a Fm-3m Ag(100)/P63/mmc SrCuAs(10-10) stack was studied in ML-r2SCAN+rVV10 with HSE06 band edges (remark: this method failed a lab check), where its electron injection barrier equals 0.67 eV.
an I4/mcm Ta5Ge3(101)/Ia-3 La2O3(110) stack was studied in ML-r2SCAN+rVV10 with HSE06 band edges (remark: this method failed a lab check), where its electron injection barrier equals 1.08 eV.